Estimates from a network trained on simulations.

1. non-crystalline Hf₀.₉₂Si₀.₀₈OxNy (N/(N+O) = 0.5): ML-r2SCAN (remark: a learned potential made the glass) static relative permittivity 23.5
2. non-crystalline Ga₀.₅₉Ti₀.₂₁Sr₀.₁₁Sn₀.₀₉O₁.₅₉₅: ML-r2SCAN (remark: a learned potential made the glass) static relative permittivity 13.8